Approximate values from a learned model for possibly hypothetical materials (not calculations)

| Compound | Space group | Theory | Debye characteristic temperature [K] |
|---|---|---|---|
| Fr2NaRhF6 (francium sodium rhodium fluoride) | C2/m | ML-r²SCAN+U | 218 |
| C6H8CdI2N4 | C2/c | ML-DFT (r2SCAN) | 187 |
| intermetallic Hf3Pt4Rh8 | I4/m | ML-DFT (r2SCAN) | 357 |
| KNaMg2C4O10F2 | C2/m | ML-DFT (r2SCAN) | 464 |
| Ta4GeB | P4/mcc | ML-DFT (r2SCAN) | 425 |
| Ni2HfO4 | I41/amd | ML-r²SCAN+U | 396 |
| Sr4Cu2N (strontium copper nitride) | C2/m | ML-DFT (r2SCAN) | 203 |
| intermetallic Ta6Pd7Au | Pmm2 | ML-DFT (r2SCAN) | 303 |
| BaAlGeP5 | P-1 | ML-DFT (r2SCAN) | 332 |
| CaMnGe (calcium manganese germanide) | P4/nmm | ML-r²SCAN+rVV10 | 379 |
| intermetallic HfTi2Ni9 | P4/mmm | ML-DFT (r2SCAN) | 485 |
| intermetallic V5Cu | C2/m | ML-DFT (r2SCAN) | 417 |
| IrPt3Ge4 (iridium platinum germanide) | Pm | ML-DFT (r2SCAN) | 303 |
| Mg3MnIn3Ag9O4 | Cm | ML-DFT (r2SCAN) | 271 |
| intermetallic Ca10Mg9Zn3Ni | P-42m | ML-DFT (r2SCAN) | 279 |
| BaGa4As4S | R3m | ML-DFT (r2SCAN) | 315 |
| VSiO(PO4)2 | P4/ncc | ML-r²SCAN+U | 554 |
| La6MgRe2N6 (lanthanum magnesium rhenium nitride) | P3m1 | ML-DFT (r2SCAN) | 325 |
| intermetallic Sc2RhPd3 | P6_3/mmc | ML-DFT (r2SCAN) | 309 |
| KLiZn2O3 (potassium lithium zinc oxide) | P4_2/mnm | ML-DFT (r2SCAN) | 436 |
| intermetallic BaIrZnAg2 | P4/mmm | ML-DFT (r2SCAN) | 179 |
| CuTe (copper telluride) | R3m | ML-DFT (r2SCAN) | 170 |
| SrCoO3 (strontium cobalt oxide) | Cmcm | ML-DFT (r2SCAN) | 515 |
| intermetallic La4MnGa12 | Im-3m | ML-DFT (r2SCAN) | 318 |
| CaIn2Ga | P4/mmm | ML-DFT (r2SCAN) | 251 |
| intermetallic Sc2PdSn | P2_1/m | ML-DFT (r2SCAN) | 311 |
| Y3Sb5O12 | I-43m | ML-DFT (r2SCAN) | 387 |
| intermetallic Y2IrRuZn4 | Amm2 | ML-DFT (r2SCAN) | 238 |
| intermetallic TiMgAlZn | R-3 | ML-DFT (r2SCAN) | 477 |
| LaYAl2Sb4 | Pc | ML-r²SCAN+rVV10 | 247 |
| LaScAg2Sn2 | P2/m | ML-DFT (r2SCAN) | 259 |
| Ba2Co2Cu3F15 | P21/c | ML-r²SCAN+U | 336 |